## Ti3Co in contact with a-HfSiO4
ML-r2SCAN results
remark: a learned potential made the glass; this method failed a lab check
effective work function: 3.92 eV

## 4H-SiC covered by a-Y0.9Nb0.1O1.6
ML-r2SCAN with hybrid band edges results
remark: a learned potential made the glass; this method failed a lab check
electron barrier: -0.11 eV

## amorphous S50Ge31Si19 oxide
ML-r2SCAN with HSE06's shift results
remark: a learned potential made the glass; this method failed a lab check
predicted Tauc gap: 5.41 eV

## OAgCo10 [#47]
ML-PBEsol results
bulk modulus: 199 GPa

## a-Zn23.5Si14.8Y7.8O31.8N22.1
ML-r2SCAN+rVV10 results
remark: a learned potential made the glass
density: 4.51 g/cm³

## AlIr3Zr2 [#194]
ML-r2SCAN results
predicted band gap: 0.00 eV

## In2ScBaB5O13 [#4]
ML-r2SCAN+rVV10 results
shear modulus: 54 GPa

## Mg2OS [#8]
ML-r2SCAN and r2SCAN+rVV10 results
electronic permittivity: 3.51

## IrLa4TeS2(014) surface [#10]
ML-RPBE results
adsorption energy of H by RPBE: -0.59 eV

## monolayer GaSe on Pd(111)
ML-r2SCAN+rVV10 results
unrelaxed work of separation: 1.13 J/m²

## Tl2K4Ge3Br12Cl6 [#2]
ML-r2SCAN+rVV10 results
hole mass: 2.86 m_e

## Pd5B2 on 4H-SiC(0001)
ML-r2SCAN with HSE06 band edges results
remark: this method failed a lab check
electron barrier: 1.51 eV

## LiK2BP2O8(101) surface [#14], from the bulk band edges
ML-r2SCAN results
ionization energy: 6.30 eV

## Hf3Sc2Sb3 [#63]
ML-r2SCAN results
shear modulus: 46.5 GPa

## AgMg(110) on TiO2(110) (rutile structure)
ML-r2SCAN+rVV10 with HSE06 band edges results
electron barrier: 0.40 eV

## Tb2SrO4 [#9]
ML-r2SCAN results
energy of formation: -3.60 eV/atom

## AlAs(001) covered by Sc3RuC4
ML-r2SCAN results
interface energy: 0.00 J/m²

## AuY2KO5 [#127]
ML-r2SCAN results
predicted band gap: 2.44 eV

## Na3O5 [#36]
ML-r2SCAN+U results
shear modulus: 15.2 GPa

## Li2MgSiHgS6 [I-42m], (101) surface
ML-r2SCAN results
surface energy: 0.34 J/m2

## Os(0001) on an AlPO4(10−12) (berlinite type) substrate
ML-r2SCAN+rVV10 with HSE06 band edges results
electron barrier: 3.07 eV

## V3N7 [#74]
ML-HSE06 results
predicted band gap: 0.00 eV

## Pb3Sb4O9 [R3]
ML-r2SCAN+U results
hole mass: 2.81 m_e

## a-BaAsSe (atomic ratio Ba:As:Se = 9:9:82)
ML-r2SCAN+rVV10 results
remark: a learned potential made the glass
formation energy: -0.15 eV/atom

## a-PbSe3
ML-r2SCAN results
remark: a learned potential made the glass
static dielectric constant: 20.5

## CuPd(110) on a LiF(110) (rock salt type) substrate
ML-r2SCAN+rVV10 with HSE06 band edges results
electron barrier: 6.25 eV

## SnInNb6 [#200]
ML-r2SCAN results
predicted band gap: 0.00 eV

## NaNH2 [Fddd], (013) surface, from the bulk band edges
ML-HSE06 results
ionization energy: 5.05 eV

## Ir5Co3ZnBa6 [#99]
ML-HSE06 results
predicted band gap: 0.00 eV

## AuMgK2As [#194], H(i) defect, Δμ at the growth limit of lowest defect ΔH_f
ML-r2SCAN with HSE06 band edges results
remark: further charges may be stable
formation energy with Fermi level in mid gap: 0.89 eV

## VNb3Mg8N12(100) surface [#15]
ML-r2SCAN+rVV10 results
ionization energy: 4.37 eV

## Fm-3m Ag(110) on Pbam Pb3O4(100)
ML-r2SCAN+rVV10 with HSE06 band edges results
remark: this method failed a lab check
electron barrier: 0.07 eV